Machine-learning estimates, not calculations

ML-estimated r2SCAN run on ZrO2 [P21/c], interstitial Ge, q = +2, monoclinic finished: long-range migration barrier = 2.94 eV
estimated r2SCAN run on polar orthorhombic HfO2, +3 state of interstitial Br atoms finished: migration barrier = 1.6 eV
ML-predicted r2SCAN run on TiO2 [P42/mnm], interstitial Mn atom in charge state +3, rutile finished: long-range migration barrier = 1.23 eV
estimated HSE06 run on 4H-SiC, interstitial Cd, q = +2 finished: energy barrier for diffusion (excluding formation) = 1.39 eV
ML-predicted HSE06 run on fluorite CaF2, interstitial S, q = 0 finished: migration energy = 0.71 eV